# Properties predicted by machine learning for possibly hypothetical materials

With ML-r2SCAN meta-GGA, we obtain for Ho3W2PdAl3 (space group P-62m, No. 189) an E_f of -0.37 eV/atom.
Calculations on RbLaS2 (space group R-3m) (at 300 K) with ML-r2SCAN+rVV10 yield an isotopically pure lattice thermal conductivity of 3.6 W/m-K.